Estimates, from a fitted model

# ML-estimated formation enthalpy [eV/atom]; ML-estimated compression modulus [GPa]; ML-estimated thermal conductivity [W/m·K]; ML-estimated Debye temperature [K]; ML-estimated atomic volume Ω [Å³]
orthorhombic Ag$_{3}$Li (Imm2, No. 44) | -0.12 78 190 223 16.35
RuTl | 0.33 130 15.3 222 18.53
Fe3Ga2(SiO4)3 | -2.43 170 3.77 622 9.87
Ba(NaTe)2 | -1.46 24 2.11 185 35.7
rhombohedral HfO$_{3}$Zn (R-3, No. 148) | -2.99 180 4.62 395 11.48
Mo$_{3}$O$_{10}$Rb$_{2}$ | -2.09 24 2.03 224 17.31
K5In3Cl14 | -1.80 15 0.93 176 28.0
I$_{3}$Se$_{8}$ | 0.03 12 0.91 133 32.3
Ir2Se3 | -0.37 130 6.8 281 18.23
Ag$_{3}$Cl$_{6}$Ga | -0.95 22 0.330 139 24.4
Gd0.96Yb0.04F3 | -4.37 100 3.19 350 12.70
Cl$_{6}$NaRb$_{2}$Sc | -2.37 22 1.11 231 27.9
BaNd$_{2}$S$_{4}$ | -2.41 62 1.38 267 25.9
Bi$_{2}$Ni | -0.02 54 17.7 158 23.3
Bi$_{4}$O$_{9}$Sr$_{3}$ | -2.00 46 1.43 242 17.47
Cl$_{6}$KLaRb$_{2}$ | -2.43 16 0.82 169 35.3
HfAl$_{1.5}$Zn$_{1.5}$ | -0.44 110 41.7 391 16.55
Ir$_{4}$Si$_{5}$ | -0.61 220 21.2 337 14.32
Cs$_{0.94}$Li$_{0.06}$Ru$_{4}$O$_{8}$ | -1.24 140 3.46 353 12.68
AgSe | -0.10 41 2.35 152 22.7
HfGe4 | -0.34 110 14.4 348 18.07
trigonal Bi$_{2}$Zn$_{3}$ (P-3m1, No. 164) | -0.02 46 1.92 155 25.6
Al$_{2}$Ti$_{3}$ | -0.37 110 11.8 488 16.71
In$_{2}$Zn$_{11}$ | -0.03 67 69 265 16.63
Nd$_{3}$Zn$_{11}$ | -0.38 73 17.6 293 18.98
IOTb | -3.00 41 2.86 204 24.0
Gd$_{4}$P$_{3}$ | -1.53 80 2.71 270 24.0
As$_{0.4}$La$_{0.6}$VO$_{4}$ | -2.72 100 2.38 402 13.07
AsH$_{2}$LiS$_{3}$ | -0.46 14 1.31 222 18.21
Mn$_{1.39}$In$_{1.61}$O$_{4}$ | -1.99 170 8.3 426 12.38
Ba$_{3}$F$_{12}$Rh$_{2}$ | -3.12 49 1.36 268 15.17
Mn$_{3}$MoO$_{13}$Sr$_{4}$ | -2.61 140 2.05 474 11.98